ML-r²SCAN gives amorphous La77Ta18Hf5 oxide (remark: a learned potential made the glass) a DC dielectric constant of 24.9.
ML-r²SCAN gives amorphous In59Te25Y16 oxide (remark: a learned potential made the glass) a DC dielectric constant of 16.9.
ML-r²SCAN predicts that a-SiGeHfOx (Si:Ge:Hf = 41:30:29) (remark: a learned potential made the glass) has a DC dielectric constant of 7.22.
ML-r²SCAN gives amorphous Si67K33 oxide (remark: a learned potential made the glass) a DC dielectric constant of 5.60.
ML-r²SCAN predicts that a-MgTiOx (Mg:Ti = 82:18) (remark: a learned potential made the glass) has a DC dielectric constant of 12.9.
ML-r²SCAN gives a-Na0.42Zn0.32Ga0.26Ox (remark: a learned potential made the glass) a DC dielectric constant of 10.0.
ML-r²SCAN gives a-AlBiOx (Al:Bi = 70:30) (remark: a learned potential made the glass) a DC dielectric constant of 13.5.
ML-r²SCAN predicts that amorphous Sc60Ti40 oxide (remark: a learned potential made the glass) has a DC dielectric constant of 24.3.
ML-r²SCAN predicts that amorphous sodium silicon indium oxynitride (Na0.48Si0.31In0.21O0.6N0.383) (remark: a learned potential made the glass) has a DC dielectric constant of 10.0.
ML-r²SCAN gives amorphous Hf59N26Ti15 oxide (remark: a learned potential made the glass) a DC dielectric constant of 18.5.
ML-r²SCAN gives a-WSnOx (W:Sn = 90:10) (remark: a learned potential made the glass) a DC dielectric constant of 11.4.
ML-r²SCAN predicts that a-Al0.38Mg0.36Ge0.2Sr0.06Ox (remark: a learned potential made the glass) has a DC dielectric constant of 9.3.
ML-r²SCAN gives a-In0.64B0.15Al0.11Si0.1Ox (remark: a learned potential made the glass) a DC dielectric constant of 12.4.
ML-r²SCAN gives a-SiNH (atomic ratio Si:N:H = 44:49:7, 2.608 g/cc) (remark: a learned potential made the glass) a DC dielectric constant of 8.2.
ML-r²SCAN predicts that amorphous Al65B24La11 oxide (remark: a learned potential made the glass) has a DC dielectric constant of 9.2.
ML-r²SCAN predicts that amorphous Hf71Ti15Si7Co7 oxide (remark: a learned potential made the glass) has a DC dielectric constant of 18.6.